Crystal, Symmetry, System, Functional, Remark, Result
manganese tantalum nitride (MnTa3N4), Cmcm, -, ML-r²SCAN, -, intrinsic resistivity at 300 K 61 uOhm cm
thoreaulite (O6SnTa2), -, "substitutional tungsten impurity at the tantalum site, under the most favorable growth conditions for the defect", ML-r²SCAN with HSE06 band edges, further charges may be stable, formation energy (EF = Eg/2) 0.41 eV
"BaZrO3/Ba0.5Sr0.5ZrO3 interface, coherently strained to (001)-oriented SrHfO3", -, -, an ML model of a dielectric-dependent hybrid+SOC, this method failed a lab check, hole barrier from the first layer into the second layer 0.07 eV
intermetallic Mg2CrPd8, C2/m, -, "ML-r²SCAN, quasi-harmonic to first order", -, r²SCAN orientation-averaged coefficient of linear thermal expansion at 300 K 13.0 10⁻⁶/K
"HfO2 covered by TcZr, with 7 interfacial O atoms per nm²", -, -, ML-r²SCAN, a learned potential made the glass; this method failed a lab check, eWF 3.79 eV
HfO2 covered by Mn3Cr, -, -, ML-r²SCAN, a learned potential made the glass; this method failed a lab check, eWF 4.00 eV
Li3SbS4, I-42m, "neutral Sb vacancy, Sb-rich", ML-r²SCAN, -, defect formation energy 3.61 eV
aluminum tungsten oxide (AlWO4), P-31m, -, ML-DD-r²SCANH, -, predicted Eg 2.33 eV